Estimates, from a fitted model

For each compound: ML-estimated enthalpy of formation [eV/atom]; ML-estimated Young's modulus [GPa]; ML-estimated compression modulus [GPa]; ML-estimated melting temperature T_m [K]
TlCrPO6 is -1.92 90 78 1126
Eu2Al4ReGe5 is -0.51 120 79 1407
BiS0.1Se0.9I is -0.36 29 23.2 809
NaTm6FeO11 is -3.46 160 150 2010
MgPb is -0.18 29 37.5 777
Hg2SiO4 is -1.60 69 87 1035
KNbCd2F10 is -2.89 48 36.9 876
C3Se4 is 0.47 15 12.0 502
AlCl4Rb is -2.09 14 11.0 552
Sm2Ge2S7 is -1.33 61 49.0 1299
CeO (cerium monoxide) is -3.16 180 131 2909
Al9La5 is -0.52 100 69 1608
NaFeSi2S6 is -0.93 39 31.6 1099
GdMn6Si6 is -0.43 280 160 1655
Cu0.49Ni0.51Au is -0.01 120 168 1187
SrBa3C4O12 is -2.54 61 53 1338
Rb0.06H4Cu0.94AsO5.5 is -1.15 58 39.5 733
HfBr4 is -1.58 17 11.7 685
ErCo1.94Ga10.06 is -0.35 130 97 1002
TlSe2 is -0.20 28 24.6 677
TiRh2 is -0.62 240 219 1815
LiZnF3 is -2.86 100 79 1024
SrAg2.51Si1.49 is -0.26 100 71 1267
Cs4CdPb3Cl18 is -1.43 15 11.3 630
NdHo is -0.07 50 37.9 1381
Cs2AgErCl6 is -2.19 30 26.9 961
AsF3 is -2.19 17 9.1 299
Cs2Se (dicesium selenide) is -1.32 15 13.8 919
Tm2MoS6 is -1.47 61 53 1545
FeSb2Se4 is -0.30 35 32.1 876
Pnma MnGa2Fe is -0.18 160 120 1186
P6_3/mmc Au0.75Pt0.25Sn is -0.29 80 93 875